Surrogate-model predictions for real and hypothetical materials (not first-principles results):

1. Sc3Ru (Pnma), (103) surface: ML-DFT (r2SCAN) surface energy 1.45 J/m2
2. hafnium nickel phosphide Hf<sub>4</sub>NiP (P4/mcc), (310) slab: ML-DFT (r2SCAN) surface energy 2.10 J/m2